Estimates, from a fitted model

Columns: ML-estimated electrical resistivity [μΩ cm]; ML-estimated volume per atom [Å³/atom]; ML-estimated characteristic Debye temperature [K]
cubic EuB5.5Te0.5 (Pm-3m, No. 221) 355 11.2 562
HoFe2Si2 90 15.1 418
VPb2 200 23 152
tetragonal Ni4Ir (I4/m, No. 87) 17.1 11.6 395
GdSiPd3 77 16.8 251
Sc2PtNi2 41.1 15.5 311
As7Ba2Cu9Mg3 82 18.2 263
CaAg1.86P0.4Sb1.6 48.8 23 191
tetragonal LaGdS (P4/nmm, No. 129) 126 27 222
SmCrCu4 50 15.3 282
ZrSiGa 50 17.3 439
tetragonal DyMn2Al2C (I4/mmm, No. 139) 210 14.8 426
ScAl0.38Si1.62 34.5 16.8 552
BaSc3O 78 23 319
YOPt 45.5 15.9 305
La0.65Lu0.35As 204 27 274